# A fitted model's guesses for real and hypothetical materials

Nb$_{3}$Ge/InGaP$_{2}$(001) contact / ML-r2SCAN with HSE06 band edges (remark: this method failed a lab check) / electron barrier 0.80 eV
NiSb$_{2}$/InAlAs$_{2}$(110) contact / ML-r2SCAN with HSE06 band edges (remark: this method failed a lab check) / electron barrier 0.69 eV
Zr5Si3 on AlGaN2(000-1) / ML-r2SCAN with HSE06 band edges (remark: this method failed a lab check) / electron barrier 1.73 eV
VIr$_{3}$/AlGaSb$_{2}$(001) contact / ML-r2SCAN with HSE06 band edges (remark: this method failed a lab check) / electron barrier 0.58 eV
Hf$_{4}$CuSi$_{4}$/BP(110) contact / ML-r2SCAN with HSE06 band edges (remark: this method failed a lab check) / electron barrier 1.22 eV
NbPt$_{2}$/InAs(001) contact / ML-r2SCAN with HSE06 band edges (remark: this method failed a lab check) / electron barrier -0.31 eV
VNi$_{3}$/H-terminated diamond(111) contact / ML-r2SCAN with HSE06 band edges (remark: this method failed a lab check) / electron barrier 4.59 eV
Pt3Zn on 4H-SiC(0001) / ML-r2SCAN with HSE06 band edges (remark: this method failed a lab check) / electron barrier 1.88 eV
HfPt3 on ZnO(0001) / ML-r2SCAN with HSE06 band edges (remark: this method failed a lab check) / electron barrier -0.52 eV
Sc$_{5}$Si$_{3}$/6H-SiC(000$\bar{1}$) contact / ML-r2SCAN with HSE06 band edges (remark: this method failed a lab check) / electron barrier 0.94 eV
Ni$_{3}$Sn$_{4}$/AlGaAs$_{2}$(001) contact / ML-r2SCAN with HSE06 band edges (remark: this method failed a lab check) / electron barrier 0.98 eV
YRh$_{5}$/AlGaAs$_{2}$(110) contact / ML-r2SCAN with HSE06 band edges (remark: this method failed a lab check) / electron barrier 0.87 eV